Sr2LaSbO6(001) surface (space group C2/m) by ML-r²SCAN => estimated gap at face 2.78 eV